Provenance: each value below was estimated by a machine-learned model emulating the named method, and none was calculated or measured. Some random noise has been added.

For the Nbᵢ-Znᵢ associate in zircon-type HfSiO₄, ML-estimated HSE06 hybrid DFT gives the binding energy for neutral pair from neutral constituents (isolated defects minus complex) as -0.1 eV.
The value we adopt for the ML-estimated HSE06 hybrid DFT binding energy Eb (positive if bound) for neutral pair from neutral constituents of a Re–Ga defect pair (Re(Si)–Ga(Si)) in quartz (silicon dioxide) (No. 154) is about 2.41 eV.
With ML-estimated HSE06 hybrid DFT, the binding energy (positive if they attract) (between neutral defects) for H on P's site next to interstitial Cr in zinc-blende InP (F-43m) is 1.78 eV.
[ML-estimated HSE06 hybrid DFT] The pairing energy for neutral defects (positive = bound) for the B_Ce–N_O pair in ceria (cerium(IV) oxide) is 0.16 eV.
The ML-estimated HSE06 hybrid DFT functional places the binding energy (positive if they attract) (between neutral defects) for a defect pair of N replacing O and Ag in an interstitial position (N_O–Ag_i) in anatase (titanium dioxide) at 2.1 eV.
ML-estimated HSE06 hybrid DFT puts the binding energy of the complex (neutral defects, > 0 is attractive) for the Sb-C pair (Sb_O–C_Sn) in cassiterite (SnO2) at 3.8 eV.
With ML-estimated HSE06 hybrid DFT, the binding energy (positive if they attract) (between neutral defects) for Hf_i-Bi_Se in 2H-tungsten(IV) selenide (#194) is 1.0 eV.
Note that the ML-estimated HSE06 hybrid DFT binding energy Eb for neutral pair from neutral constituents (positive if bound) for Si at the Zr position complexed with Pd at the Zr position in baddeleyite (ZrO2) is about 1.05 eV.
The ML-estimated HSE06 hybrid DFT number for the pairing energy (> 0 is attractive) for neutral pair from neutral constituents of an Ag dopant on a Hf site adjacent to a P dopant on an O site in monoclinic HfO2 is 3.9 eV.
The ML-estimated HSE06 hybrid DFT functional places the binding energy (positive if they attract) (between neutral defects) for the Sc-Ag pair (Sc_i–Ag_Ti) in anatase TiO2 at 5.60 eV.
The ML-estimated HSE06 hybrid DFT prediction for the binding energy (energy cost of separating the pair) for neutral defects of a pair made of a Co atom occupying a W lattice site and a vacancy on the W sublattice (Co_W–V_W) in 2H-tungsten disulfide is about 0.1 eV.
Property: E_bind (positive if bound) for neutral pair from neutral constituents; system: an arsenic atom occupying an oxygen lattice site adjacent to interstitial gold in rhombohedral LaAlO₃; ML-estimated HSE06 hybrid DFT value: 2.11 eV.
The ML-estimated HSE06 hybrid DFT number for the binding energy (positive if they attract) (between neutral defects) of a complex of substitutional Pd on the Si site and substitutional Ca on the Si site (Pd_{Si}–Ca_{Si}) in zincblende SiC is 0.4 eV.
Applied to a defect pair of lithium on the gallium site and lithium on the indium site in CuAu-I ordered In₀.₅Ga₀.₅As (ordered alloy structure), ML-estimated HSE06 hybrid DFT gives the binding energy (positive if they attract) (between neutral defects) as 0.6 eV.
For reference, the ML-estimated HSE06 hybrid DFT E_bind (neutral defects, > 0 is attractive) for interstitial B next to interstitial vanadium in ZrSiO4 (I41/amd) is 1.4 eV.
The ML-estimated HSE06 hybrid DFT result for the E_bind (isolated defects minus complex) for neutral defects of a pair made of a F substitutional on Te and a B substitutional on Cd in CdTe (cadmium telluride) is 0.25 eV.
